Properties predicted by machine learning for possibly hypothetical materials:

Zr5Mn [Cmcm], (131) surface; ML-RPBE; H adsorption energy (RPBE): -1.0 eV
CaHgC4 [P6/mmm], (20-21) surface; ML-RPBE; O adsorption energy (RPBE): 0.3 eV
Cd5Te4Se [I-4, no. 82], (120) face; ML-r²SCAN; F adsorption energy (r2SCAN): 0.8 eV
YbTa2Al3In4Cu2 [R-3m, no. 166], (11-20) face; ML-RPBE; CH3 adsorption energy (RPBE): 0.3 eV
Co2ScSn2 [P-3m1], (0001) surface; ML-RPBE; OH adsorption energy (RPBE): 0.2 eV
RuAu3P3 [P21/m], (001) surface; ML-RPBE; N adsorption energy (RPBE): 1.5 eV
Zn7Sb2Rh6 [P63/mmc, no. 194], (11-20) face; an ML model of the study of adsorption in HSE06+D4 (starting from r2SCAN's structures); E_ads of CO (HSE06+D4): -2.0 eV
Ru2Cd [Cmcm], (041) surface; ML-RPBE; O adsorption energy (RPBE): 0.2 eV
SrTi2Ir2 [I4/mmm, no. 139], (112) face; ML-RPBE; H adsorption energy (RPBE): -0.7 eV
Sr6AsS4 [Cmcm], (100) surface; ML-r²SCAN; energy of adsorption of NH2 (r²SCAN meta-GGA): -1.5 eV
AgZnSiTe3 [P21/c, no. 14], (11-3) face; ML-RPBE; OH adsorption energy (RPBE): 0.3 eV
Zr4MnGa3 [Pmm2, no. 25], (001) face; ML-r²SCAN; energy of adsorption of CO (r²SCAN meta-GGA): -2.4 eV
C30H22 [P-1, no. 2], (11-1) face; an ML model of the study of adsorption in HSE06+D4 (starting from r2SCAN's structures); adsorption energy ΔE_H calculated with HSE06+D4: 0.4 eV
Li4Mg2GeSe2 [I-4m2, no. 119], (001) face; ML-RPBE; C adsorption energy (RPBE): 4.2 eV
Co5Ni8B4Pd2C7 [P2/m, no. 10], (201) face; ML-r²SCAN; H adsorption energy (r2SCAN): -0.6 eV
Ru7PdGe12 [P21212, no. 18], (011) face; an ML model of the study of adsorption in HSE06 (starting from r2SCAN's structures); DFT-HSE06 adsorption energy of atomic hydrogen: -0.4 eV
Sc7In7B20S4 [C2/m, no. 12], (31-1) face; an ML model of the study of adsorption in HSE06+D4 (starting from r2SCAN+rVV10's structures); E_ads of CO (HSE06+D4): -1.5 eV
La3Pt8Ag [R3m, no. 160], (01-18) face; an ML model of the study of adsorption in HSE06 (starting from r2SCAN's structures); DFT-HSE06 adsorption energy of atomic hydrogen: -0.9 eV
VMnPtPd5 [P4/mmm, no. 123], (112) face; ML-RPBE; H adsorption energy (RPBE): -0.4 eV
ZrNb2In [R3, no. 146], (02-21) face; ML-RPBE; H adsorption energy (RPBE): -1.0 eV
Al2Rh3 [P-3m1, no. 164], (0001) face; ML-RPBE; O adsorption energy (RPBE): 0.6 eV
NbPb9Zn3 [C2/m], (001) surface; ML-RPBE; CO adsorption energy (RPBE): -0.3 eV
CAuSn2 [P-3m1, no. 164], (01-11) face; ML-RPBE; CO adsorption energy (RPBE): -0.4 eV
Ti5TaC3 [C2/m, no. 12], (010) face; ML-RPBE; H adsorption energy (RPBE): -1.1 eV